Machine-learning estimates, not calculations

Task: estimate the surrogate r2SCAN+rVV10 result for tetragonal Ba$_2$Nb$_5$O$_9$(001)/hexagonal BaAgP(10$\bar{1}$0) (remark: this method failed a lab check: work of separation).
Answer: interfacial work of separation 0.7 J m-2

Q: What does surrogate r2SCAN+rVV10 give for Sc(0001)/N-ended Ta$_2$N($\bar{1}$2$\bar{1}$1) (remark: this method has passed no lab check, and failed one on pairs that react)?
A: The interfacial work of separation is 4 J m-2.

Q: What does surrogate r2SCAN+rVV10 give for tetragonal CrO$_2$(110)/cubic Co$_2$MnSi(111)?
A: The interfacial work of separation is 2.8 J m-2.

Q: What does surrogate r2SCAN+rVV10 give for MAX-phase Zr$_2$InN(0001)/Cu3Au-type HfIr$_3$(110)?
A: The interfacial work of separation is 5.5 J m-2.